Rough figures, taken from calculations and perturbed at random

1. monoclinic HfO2 (space group P21/c), complex of nitrogen on the oxygen site and silicon at a hafnium site: approximate HSE06 (remark: some electrons of N_O–Si_Hf(-2) may be the host's own) -1/-2 level, VBM-referenced 5.74 eV